Crystal  Space group  Method  Result
VCoRu3Al3 intermetallic  No. 166  ML-DFT-r2SCAN  wavelength (dip in reflectance) 535 nm
rubidium palladium vanadium sulfide (RbPdVS4)  No. 140  ML-r²SCAN+rVV10 and r²SCAN  mean longitudinal polar phonon 19.4 meV
Mg6Zn4Sn3Au17 intermetallic  No. 25  ML-DFT-r2SCAN  mean interband ε2 from 800 to 2500 nm 60.5
copper bromide (CuBr2)  No. 189  ML-r²SCAN+rVV10  vibrational free energy (1000 K) -504 meV/atom
Pd2YPt2In3 intermetallic  No. 166  ML-DFT-r2SCAN  Poisson ratio 0.383
Se12H12BiI3N2  No. 2  ML-r²SCAN+rVV10 shifted to the HSE06 gap  refractive index at long wavelengths 2.54
Ca4Al6O12Se  No. 217  ML-DFT-r2SCAN  strongest infrared line's intensity 6435 km/mol
Cs5Sn2P2  Cmce  ML-r²SCAN+rVV10  interband ε2 (5 eV) 4.03
KCrAgPbCl6  No. 2  ML-r²SCAN+U+rVV10  distance to the next valence band of its spin 0.086 eV
CaAc2C3O5  No. 4  ML-DFT-r2SCAN  distance to the next conduction band 0.06 eV
Y4Ru4Sr13F  Imm2  ML-DFT-r2SCAN  magnetisation 0.013 T
Ba3HgTeSeS  No. 123  ML-r²SCAN+rVV10  cohesive energy 4.09 eV/atom
CrTaO4F3  No. 9  ML-r²SCAN shifted to the HSE06 gap  refractive index at 589 nm (along c) 1.97
Ge2Cu3Au2  No. 12  ML-DFT-r2SCAN  resistivity times mean free path along worst axis 15.3 ×10⁻¹⁶ Ω m²
GdBrCl  P63mc  ML-r²SCAN+rVV10  lead of parallel spins over the best other order -9 meV per magnetic atom
LiTi2Fe2Ir4Sn3  No. 139  ML-DFT-r2SCAN  lead of parallel spins over the best other order -64 meV per magnetic atom